Task: estimate the ML-r2SCAN+rVV10 result for monolayer PtTe2 on As(01-12).
Answer: unrelaxed work of separation 0.38 J/m²

Q: What does ML-r2SCAN+rVV10 give for the 1L-WS2/Sb(01-12) interface?
A: The unrelaxed work of separation is 0.35 J/m².

Task: estimate the ML-r2SCAN+rVV10 result for monolayer SnSe2 on Pd(110).
Answer: unrelaxed work of separation 2.33 J/m²

Task: estimate the ML-r2SCAN+rVV10 result for the 1L-WSSe (S side down)/HfSiS interface.
Answer: unrelaxed work of separation 0.29 J/m²